None of the values below was calculated or measured; each is a machine-learned estimate of what the named method would yield. Some random noise has been added.

Property: neutral-pair binding energy (positive when the pair is more stable than its separate neutral parts); system: GeO2 (P42/mnm) with an empty Ge lattice site sitting right next to the Zn-on-Ge substitution; ML-estimated HSE06 value: about -0.3 eV.
Method: ML-estimated HSE06; property: association energy (energy released on pairing, with all species neutral); structure: SiGe containing substitutional Ta on the Si site and a single Ru atom replacing Si as nearest neighbours; value: 1.2 eV.
The predicted segregation energy per atom (most stable interface position minus a position inside the semiconductor) for a single Sb atom replacing Si at the interface of SiGe3(001) with an overlayer of amorphous Y0.8Ta0.2O1.7 (remark: an idealized interface; a learned potential made the glass), using ML-estimated r2SCAN, is about -0.39 eV.
Entry for one N atom in an interstitial position added to the vacancy-centred Al4V cluster in Ge (Fd-3m): ML-estimated HSE06 attachment energy (one extra neutral interstitial joining a neutral cluster, positive if bound) = 6.4 eV.
System: the B interstitial next to substitutional Be in Ge (Fd-3m); functional: ML-estimated HSE06; neutral-pair binding energy (positive when the pair is more stable than its separate neutral parts): about 1.88 eV.
The ML-estimated HSE06 complex binding energy (sum of the two neutral formation energies minus that of the neutral pair) for Hf occupying one In site next to a single Au atom replacing Zn in InGaZnO4 (P2/m) is 1.66 eV.
Evaluating the binding energy (separated minus paired, all defects neutral) for a defect pair in monolayer MoTe2 with H on the Mo sublattice next to a single S atom replacing Mo with ML-estimated HSE06 gives 1.09 eV.
Within ML-estimated r2SCAN, the dopant segregation energy for a single B interstitial in the interfacial region of CaGe (CrB type)/SiGe(001) (remark: an idealized interface) comes to -3.3 eV.
What does ML-estimated r2SCAN give for the dopant segregation energy of Fe at an interstitial site at an interface site in the Pb (fcc)/Si(111) stack (remark: an idealized interface)? about -0.7 eV.
Using ML-estimated r2SCAN+rVV10, we find that the interfacial work of separation for a film of Cu(111) on Pd2Si(10-11) (Fe2P structure) with Si impurities at 1.3e15 cm⁻² at the interface (remark: this method has passed no lab check, and failed one on pairs that react) is about 2.24 J/m².
